triclinic C6H9N7O3 (P-1) was studied in ML-r²SCAN+rVV10, where its average electron effective mass equals 7 m_e.
Within ML-r²SCAN, monoclinic magnesium zinc oxide (Mg3Zn2O5) (C2) is found to have an average electron effective mass of 0.3 m_e.
Within ML-r²SCAN, monoclinic lanthanum aluminum rhodium oxide (La24Al7RhO48) (Cm) is found to have an average electron effective mass of 16 m_e.
RaPtH6 (R-3m) was studied in ML-r²SCAN, where its average electron effective mass equals 0.5 m_e.
Within ML-r²SCAN, monoclinic sodium calcium osmium oxide (Na3Ca2OsO6) (C2/m) is found to have an average electron effective mass of 9 m_e.
tetragonal Bi6Cu4Dy2Hf3Se15 (P4) was studied in ML-r²SCAN, where its average electron effective mass equals 0.3 m_e.
Within ML-r²SCAN+rVV10, Al3AsSe3 (R3m) is found to have an average electron effective mass of 0.3 m_e.
Within ML-r²SCAN, monoclinic thallium niobium oxide (TlNb3O9) (C2/m) is found to have an average electron effective mass of 0.6 m_e.
monoclinic Cu2MgO8P2 (P2_1/c) was studied in ML-r²SCAN+U, where its average electron effective mass equals 19 m_e.
tetragonal Ag2BeGeSe4 (I-4) was studied in ML-r²SCAN, where its average electron effective mass equals 0.15 m_e.
LuLaO3 (P63/mmc) was studied in ML-r²SCAN, where its average electron effective mass equals 0.7 m_e.
Within ML-r²SCAN, triclinic Li2O31Sn3Ti6V6 (P1) is found to have an average electron effective mass of 8 m_e.